Surrogate-model predictions

estimated r2SCAN+rVV10 gives AgBr(100) with a TaN(10-10) [P-6m2] overlayer (remark: this method failed a lab check: work of separation) a work of separation of 0.64 J/m².
estimated r2SCAN+rVV10 gives CuInO2(11-20) with a Ti2AlC(0001) overlayer (remark: this method failed a lab check: work of separation) a work of separation of 4.13 J/m².
estimated r2SCAN+rVV10 predicts that Re(10-10) with a Zr3AlN(021) overlayer has a work of separation of 4.65 J/m².
estimated r2SCAN+rVV10 predicts that sinoite-type Si2N2O(010) with a Zr(0001) overlayer (remark: this method failed its lab check) has a work of separation of 3.14 J/m².
estimated r2SCAN+rVV10 gives Pnma FeB(210) on Fd-3m ZnAl2O4(100) (remark: this method failed a lab check: work of separation) a work of separation of 1.75 J/m².
estimated r2SCAN+rVV10 gives TlBiTe2(0001) with a BaO(100) overlayer a work of separation of 0.31 J/m².
estimated r2SCAN+rVV10 predicts that Fm-3m ScN(100) on Fm-3m RbI(100) has a work of separation of 0.29 J/m².
estimated r2SCAN+rVV10 predicts that Ti3O(10-10) with a Ta2N(10-10) overlayer has a work of separation of 5.83 J/m².
estimated r2SCAN+rVV10 gives VIr3(100) with a LaRh2(100) overlayer a work of separation of 4.85 J/m².
estimated r2SCAN+rVV10 predicts that LiTl(110) with a ScTe(10-11) overlayer has a work of separation of 1.04 J/m².
estimated r2SCAN+rVV10 predicts that ruthenium diboride-type OsB2(110) with a Ba(110) overlayer (remark: this method has passed no lab check, and failed one on pairs that react) has a work of separation of 2.03 J/m².
estimated r2SCAN+rVV10 gives P42/mnm MoO2(100) on Pnma Ir2Si(001) a work of separation of 1.6 J/m².
estimated r2SCAN+rVV10 gives Bi(01-12) with a ZrRh3(110) overlayer a work of separation of 2.96 J/m².
estimated r2SCAN+rVV10 gives P4/nmm CuMnAs(001) on Pna21 MgSiN2(100) (remark: this method failed a lab check: work of separation) a work of separation of 1.98 J/m².
estimated r2SCAN+rVV10 predicts that P6/mmm MgB2(0001) on Pnma BaH2(100) (remark: this method failed a lab check: work of separation) has a work of separation of 2.06 J/m².
estimated r2SCAN+rVV10 predicts that Ho2O2Se(0001) with a W5Si3(110) overlayer (remark: this method failed a lab check: work of separation) has a work of separation of 1.86 J/m².